Machine-learning estimates, not calculations

When B on Al's site next to Ba on Al's site in wurtzite AlN is calculated with ML-HSE06 (remark: shallow levels aren't counted), the position of the +2/+1 level above the VBM is 0.18 eV. When a complex of substitutional Lu on the Hf sublattice and a C_i interstitial in monoclinic HfO2 is calculated with ML-HSE06, the binding energy of the neutral pair is 3.17 eV. When the nearest-neighbour configuration of a single Ti atom replacing Zr and Sn at a site normally held by Zr in monoclinic ZrO2 (P21/c) is calculated with surrogate HSE06, the binding energy of the +1 complex is 0.17 eV. We ran ML-predicted r2SCAN on the 0 state of interstitial Ni in zinc-blende InP and found that its migration enthalpy is 0.74 eV. When the interstitial Ti atom in the +4 charge state in rhombohedral YOF is calculated with ML-HSE06, the long-range migration barrier is 1.99 eV. When Ta in interstitial configuration carrying total charge +3 in bixbyite In2O3 is calculated with ML-r2SCAN, the migration energy is 1.89 eV. We ran ML-estimated HSE06 on Ta_int in charge state 0 in Si2N2O (Cmc21) (orthorhombic) and found that its migration barrier is 0.88 eV. We ran surrogate HSE06 on Ga on the Hf sublattice and La substituting for Zr on neighbouring sites in Hf0.5Zr0.5O2 in hafnia's polar orthorhombic form, with Hf and Zr in alternate (001) planes (remark: shallow levels aren't counted) and found that its transition level above valence band (+1/0) is 0.65 eV. We ran surrogate HSE06 on P on Si's site next to interstitial Li in 4H-SiC and found that its association energy for P_Si(+1) + Li_i(+1) → P_Si–Li_i(+2) is -0.43 eV. When one C atom in place of a host La atom in the first coordination shell of the Zn-on-La substitution in hexagonal La2O3 is calculated with ML-estimated HSE06 (remark: shallow levels aren't counted), the ε(+4/+3) − E_V is 0.4 eV. When a Ti interstitial beside a Be interstitial in rutile TiO2 is calculated with ML-estimated HSE06 (remark: shallow levels aren't counted), the distance of the +2/+1 level below the conduction band is 0.17 eV. We ran ML-predicted r2SCAN on vacancy-mediated S diffusion in CaF2 (Fm-3m) (fluorite-type, on F's site, paired with a vacancy of F, charge -2) and found that its migration energy is 2.98 eV. We ran ML-estimated HSE06 on Ag on Ge moving with a neighbouring V_Ge in charge state -1 in Ge (diamond-cubic) and found that its kinetic barrier to long-range diffusion is 1.29 eV. When K on the Ti site paired with a Ti vacancy in rock-salt TiC is calculated with ML-predicted r2SCAN, the migration barrier is 4.76 eV. When a complex of Se substituting for As and a Li atom at an interstitial site in zinc-blende GaAs is calculated with ML-HSE06, the complex binding energy for total charge 0 is -0.12 eV. We ran ML-predicted HSE06 on one Li atom in an interstitial position and a single Cl atom replacing O side by side in cubic Sc2O3 and found that its energy gain upon Cl_O(+3) + Li_i(+1) → Cl_O–Li_i(+4) is -0.49 eV. When Br on O's site next to F on O's site in zircon-type HfSiO4 is calculated with ML-HSE06, the binding energy (positive if they attract) (between neutral defects) is 2.69 eV. We ran ML-estimated r2SCAN on the +1 state of Cl on O moving with a neighbouring V_O in MgO (Fm-3m) (rock-salt) and found that its migration barrier is 4.77 eV. When a nearest-neighbor pair of calcium on the lanthanum site and boron substituting for lanthanum in rhombohedral LaAlO3 is calculated with estimated HSE06, the energy released by the reaction B_La(0) + Ca_La(-1) → B_La–Ca_La(-1) is 0.19 eV. When the Hf_Cu-Na_Cu pair in cuprite Cu2O is calculated with ML-HSE06, the binding energy (Fermi level at the conduction band's bottom) is 0.11 eV. We ran ML-HSE06 on a Cd_B substitution next to Ga substituting for B in h-BN (P63/mmc) and found that its equilibrium binding energy at mid-gap is -0.13 eV. We ran estimated HSE06 on a complex of a V_N vacancy and an O interstitial in β-Si3N4 (remark: shallow levels aren't counted) and found that its transition level for -1/-3 relative to the VBM is 4.81 eV. When the +2 state of Mo atom at an interstitial site in GaSb (zinc-blende) is calculated with ML-r2SCAN, the migration energy is 0.99 eV. When Cr migration by the interstitial mechanism in BAs (F-43m) (zinc-blende, charge +2) is calculated with ML-predicted r2SCAN, the rate-limiting migration barrier is 2.03 eV. When the 1NN complex of interstitial Fe with the Cu_Al substitutional defect in zinc-blende AlAs is calculated with ML-HSE06, the reaction energy gain for Cu_Al(-2) + Fe_i(0) → Cu_Al–Fe_i(-2) is 0.28 eV. When an extra O atom between lattice sites as a nearest neighbour of the Be_C substitutional defect in C (Fd-3m) is calculated with ML-HSE06, the binding energy (positive if they attract) (between neutral defects) is 3.89 eV. We ran ML-estimated r2SCAN on interstitial copper diffusion in GaN (P63mc) (wurtzite, charge +2) and found that its migration enthalpy is 0.8 eV. We ran estimated HSE06 on the Cu interstitial and substitutional N on the O site on neighbouring sites in α-quartz SiO2 and found that its binding energy (positive if they attract) (N_O(-1) + Cu_i(+1) → N_O–Cu_i(0)) is 2.01 eV. We ran estimated r2SCAN on diffusing Fe interstitials carrying total charge +2 in ZnO (P63mc) (wurtzite) and found that its long-range migration barrier is 0.74 eV. We ran estimated HSE06 on Zn on the O sublattice paired with the Hf_In substitutional defect at nearest-neighbour distance in InGaZnO4 (P2/m) (an ordered alloy) and found that its pair binding energy (Hf_In(+1) + Zn_O(0) → Hf_In–Zn_O(+1)) is 0.3 eV. When vacancy-mediated N diffusion in GaP (F-43m) (zinc-blende, on P's site, paired with a vacancy of P, charge -1) is calculated with ML-estimated HSE06, the long-range migration barrier is 2.88 eV. When S migration by the interstitial mechanism in GeO2 (P42/mnm) (rutile, charge +2) is calculated with ML-HSE06, the rate-limiting migration barrier is 1.51 eV.